Estimated by a model fitted to DFT

Calculations on hexagonal NbAu2(10-10) deposited on trigonal CaMg2Sb2(0001) with ML-estimated r²SCAN+rVV10 (remark: this method failed a lab check: work of separation) yield a work of separation W_sep of 2.12 J/m^2.